Machine-learning estimates, not calculations

{"formula": "GaSb", "case": "diffusion of the Cu_Ga-V_Ga complex, charge state -1", "xc": "surrogate r2SCAN", "migration barrier [eV]": 1.59}
{"formula": "rutile TiO2", "case": "diffusion of the Ni_Ti-V_Ti complex, charge state +2", "xc": "ML-estimated HSE06", "migration barrier [eV]": 1.92}
{"formula": "4H-SiC", "case": "Fe_Si–K_i pair", "xc": "ML-HSE06", "binding energy (positive if they attract) (Fe_Si(-2) + K_i(+1) → Fe_Si–K_i(-1)) [eV]": 1.57}
{"formula": "CaF2", "sg": "Fm-3m", "case": "C_F–Na_Ca pair", "xc": "ML-predicted HSE06", "binding energy (positive if they attract) (C_F(-2) + Na_Ca(-1) → C_F–Na_Ca(-3)) [eV]": -1.04}
{"formula": "MgO", "case": "interstitial C (C_i) diffusion, charge state -2", "xc": "ML-estimated r2SCAN", "migration barrier [eV]": 2.16}
{"formula": "h-BN", "sg": "P63/mmc", "case": "N on B's site next to W on B's site", "xc": "ML-predicted HSE06", "remark": "shallow levels aren't counted", "transition level above valence band (-1/-2) [eV]": 5.41}
{"formula": "Ge", "case": "interstitial Pd (Pd_i) diffusion, charge state +2", "xc": "estimated r2SCAN", "migration barrier [eV]": 0.47}
{"formula": "quartz (SiO2)", "sg": "P3_221", "case": "C_Si–Li_Si pair", "xc": "ML-predicted HSE06", "binding energy (positive if they attract) (between neutral defects) [eV]": 1.6}
{"formula": "bixbyite In2O3", "case": "Ge_In–Te_O pair", "xc": "ML-estimated HSE06", "binding energy (positive if they attract) (between neutral defects) [eV]": 0.61}
{"formula": "m-HfO2", "case": "I_O–Mn_i pair", "xc": "estimated HSE06", "binding energy (positive if they attract) (I_O(+1) + Mn_i(+3) → I_O–Mn_i(+4)) [eV]": -0.32}
{"formula": "CdTe", "case": "interstitial Cl (Cl_i) diffusion, charge state +3", "xc": "ML-estimated r2SCAN", "migration barrier [eV]": 0.94}
{"formula": "InGaZnO4", "sg": "P2/m", "case": "Ta_Ga–Li_i pair, ordered alloy structure", "xc": "estimated HSE06", "binding energy (positive if they attract) (between neutral defects) [eV]": -0.56}
{"formula": "Si", "case": "Cl_i–Na_i pair", "xc": "ML-HSE06", "binding energy (positive if they attract) (between neutral defects) [eV]": 0.6}
{"formula": "W", "case": "diffusion of the Te_W-V_W complex", "xc": "ML-predicted r2SCAN", "migration barrier [eV]": 2.33}
{"formula": "beta-Ga2O3", "sg": "C2/m", "case": "Ba on Ga's site next to F on O's site", "xc": "surrogate HSE06", "binding energy (positive if they attract) (Ba_Ga(+1) + F_O(+1) → Ba_Ga–F_O(+2)) [eV]": 0.42}
{"formula": "cubic Y2O3", "case": "Al_Y–C_i pair", "xc": "ML-estimated HSE06", "remark": "shallow levels aren't counted", "transition level above valence band (-1/-2) [eV]": 4}
{"formula": "InP", "case": "interstitial Pt (Pt_i) diffusion, charge state +2", "xc": "ML-r2SCAN", "migration barrier [eV]": 1.08}
{"formula": "monoclinic ZrO2", "sg": "P21/c", "case": "La on Zr's site next to interstitial vanadium (V, which isn't a vacancy)", "xc": "ML-estimated HSE06", "remark": "shallow levels aren't counted", "transition level below conduction band (0/-1) [eV]": 0.98}
{"formula": "MoS2", "sg": "P63/mmc", "case": "W migration by the interstitial mechanism, bulk 2H, charge +1", "xc": "estimated r2SCAN", "migration barrier [eV]": 1.43}
{"formula": "zinc-blende GaAs", "sg": "F-43m", "case": "P on Ga's site next to interstitial H", "xc": "estimated HSE06", "binding energy (positive if they attract) (between neutral defects) [eV]": 1.66}
{"formula": "rock-salt TiC", "case": "diffusion of the As_C-V_C complex", "xc": "ML-predicted r2SCAN", "migration barrier [eV]": 4.59}
{"formula": "theta-Al2O3", "sg": "C2/m", "case": "Ta on Al's site next to a vacancy of O", "xc": "surrogate HSE06", "binding energy (positive if they attract) (Fermi level at the conduction band's bottom) [eV]": 1.94}
{"formula": "cubic ZnS", "case": "Al_Zn–Be_i pair", "xc": "ML-HSE06", "binding energy (positive if they attract) (Al_Zn(+1) + Be_i(0) → Al_Zn–Be_i(+1)) [eV]": 0.21}
{"formula": "wurtzite AlN", "sg": "P63mc", "case": "Se on N's site next to Y on Al's site", "xc": "estimated HSE06", "binding energy (positive if they attract) (Fermi level at the conduction band's bottom) [eV]": 0.32}
{"formula": "AlAs", "case": "Cd_Al–F_i pair", "xc": "estimated HSE06", "binding energy (positive if they attract) (Cd_Al(-1) + F_i(-1) → Cd_Al–F_i(-2)) [eV]": -0.31}
{"formula": "bixbyite Sc2O3", "case": "diffusion of the Cl_O-V_O complex, charge state +1", "xc": "estimated HSE06", "migration barrier [eV]": 2.89}
{"formula": "ZnO", "case": "Ag_Zn–K_i pair", "xc": "ML-HSE06", "binding energy (positive if they attract) (between neutral defects) [eV]": 2.21}
{"formula": "ZnTe", "case": "interstitial Cr (Cr_i) diffusion, charge state +1", "xc": "ML-estimated r2SCAN", "migration barrier [eV]": 0.52}
{"formula": "zircon-type ZrSiO4", "case": "interstitial Ta (Ta_i) diffusion, charge state +1", "xc": "ML-estimated HSE06", "migration barrier [eV]": 0.58}
{"formula": "HfZrO4", "sg": "Pc", "case": "Te_O–W_Zr pair, ordered alloy structure", "xc": "surrogate HSE06", "binding energy (positive if they attract) (between neutral defects) [eV]": 0.82}
{"formula": "beta-Si3N4", "sg": "P63/m", "case": "Be on Si's site next to a vacancy of N", "xc": "surrogate HSE06", "binding energy (positive if they attract) (Be_Si(-2) + v_N(-1) → Be_Si–v_N(-3)) [eV]": -0.99}
{"formula": "HfSiO4", "sg": "I4_1/amd", "case": "Mg_Hf–P_O pair", "xc": "surrogate HSE06", "binding energy (positive if they attract) (Mg_Hf(-2) + P_O(+3) → Mg_Hf–P_O(+1)) [eV]": 3.57}